Estimated by a model fitted to DFT

ML-estimated HSE06 predicts that a C_O substitution paired with a Be interstitial in HfO2 (Pca21) (remark: shallow levels aren't counted) has a transition level above valence band (0/-2) of 5.12 eV.
ML-estimated HSE06 gives the Be_Zr-V_Zr pair [-6] in monoclinic ZrO2 a rate-limiting migration barrier of 1.86 eV.